Near room temperature, the ML-estimated band gap energy of Ge0.99Ti0.02Te0.96Se0.04 is 0.63 electronvolts.
Cl1 Dy1 Gd2 O4; ML-estimated band gap; 5.0 eV
It is known that Rb2CdSe0.8Si1.2O6 has an ML-estimated band gap of 5.1 electron-volts.